Q: What does ML-r²SCAN give for orthorhombic Ba₂ZnAs₂ in Cmc2₁, #36?
A: The average LO phonon energy is 20.6 meV.

Q: What does ML-r2SCAN+rVV10 and r2SCAN give for orthorhombic Ca₂MgAs₂ in Cmc2₁, #36?
A: The average LO phonon energy is 29.9 meV.

Q: What does ML-r²SCAN give for triclinic AgPO₂N₂H₄ in P1̄, #2?
A: The average LO phonon energy is 40.8 meV.

Q: What does ML-r²SCAN give for orthorhombic Ga₅Mo₈As₃Se₄S₁₅ in Pmm2, #25?
A: The average LO phonon energy is 34.3 meV.